# Properties predicted by machine learning for materials that may not exist

Y<sub>6</sub>GaP<sub>2</sub>S<sub>3</sub> in C2/m, monoclinic
functional: ML-DFT-HSE06
predicted band gap: 0.0 eV

Al<sub>2</sub>F<sub>4</sub> in P2<sub>1</sub>/c, monoclinic
functional: ML-DFT-HSE06
predicted band gap: 3.3 eV